formula & theory & remark & density [g/cm³] \\
\hline
a-As0.64Si0.36 & ML-r2SCAN+rVV10 & a learned potential made the glass & 4.0 \\
Fe0.81Nb0.12Co0.07 metallic glass & ML-r2SCAN & a learned potential made the glass & 7.9 \\
W0.74C0.14Mo0.12 metallic glass & ML-r2SCAN & a learned potential made the glass & 16.3 \\
a-Ge0.32Zn0.31Sn0.19Ga0.18Ox & ML-r2SCAN+rVV10 & a learned potential made the glass & 5.3 \\
amorphous Hf52Zr36Y12 oxynitride with 54% N & ML-r2SCAN+rVV10 & a learned potential made the glass & 7.8 \\
a-Sn0.84Ga0.11La0.05Ox & ML-r2SCAN+rVV10 & a learned potential made the glass & 6.5 \\
In0.43Bi0.43Ge0.14 metallic glass & ML-r2SCAN+rVV10 & a learned potential made the glass & 7.4 \\
amorphous Ta₂₉.₅₄Y₂.₆₆Ca₁O₄₂.₇₆N₂₄.₀₅ & ML-r2SCAN+rVV10 & a learned potential made the glass & 8.3 \\